Neural-network predictions for possibly hypothetical materials:

* stannite-type Cu$_2$CdGeTe$_4$(001)/orthorhombic perovskite KNbO$_3$(100) heterojunction: ML-r2SCAN+rVV10 with HSE06 band edges valence-band offset (film minus the substrate) 2.7 eV
* C$_{18}$H$_{10}$F$_2$ (P$\bar{1}$): ML-r2SCAN+rVV10 electron band mass 5 m0
* Nb2Cu2B (P-3): ML-DFT-r2SCAN bulk modulus B 192 GPa
* Sc$_2$Sr$_3$Se$_5$S (P4/mmm), migration of the Se vacancy, ion charge: -2, path: the easiest: ML-r2SCAN on a learned potential's paths migration energy ΔE$_m$ 0.9 eV